Compound, Method, Grain boundary segregation free energy [eV]
Tc solute in Ni at 550 K, ML-r2SCAN, -0.22